ML-r2SCAN+U predicts that NiSe3O9 (space group Cc, #9) has a log moment slope with log volume of -0.02.
ML-r²SCAN gives Sc2FePt4Ge2 (space group I4/mmm, #139) a log moment slope with log volume of 0.60.